Predictions of a model fitted to DFT for possibly hypothetical materials (not calculations)

When monoclinic Al2Cu2Pb3F16 in P21 is calculated with ML-HSE, the electronic permittivity is 2.55.
When Pb3SnGe4Te8 in R3m is calculated with ML-r²SCAN, the electronic permittivity is 31.7.
We ran ML-r²SCAN on monoclinic CsScOCN2 in Pc and found that its electronic permittivity by r2SCAN is 3.57.
When orthorhombic Bi2YLaO6 in Pnma is calculated with ML-HSE06, on the structure from r²SCAN, the electronic permittivity in HSE06 is 4.71.
We ran ML-HSE on C2H2KN5O2 in P21/c and found that its electronic permittivity is 2.52.
When hexagonal NbAl3O6 in P63/mmc is calculated with ML-r²SCAN, the electronic permittivity by r2SCAN is 4.39.
We ran ML-PBE0 on cubic Bi8Co3MnO20 in F-43m and found that its electronic permittivity is 6.23.
We ran ML-r²SCAN on tetragonal rubidium indium diselenide (RbInSe2) in I4/mcm and found that its electronic permittivity by r2SCAN is 5.04.
When tetragonal TiBa2KO4F in I4/mcm is calculated with ML-r²SCAN, the electronic permittivity by r2SCAN is 3.31.
We ran ML-HSE on orthorhombic Ga3YN4 in Pnma and found that its electronic permittivity is 5.67.
We ran ML-r²SCAN+U and HSE06 on Co4Sb2O9 in P-3c1 and found that its electronic permittivity is 4.26.
We ran ML-HSE on tetragonal ordered Cs0.5K0.5Li6HSi2O8 in I4/m and found that its electronic permittivity is 2.50.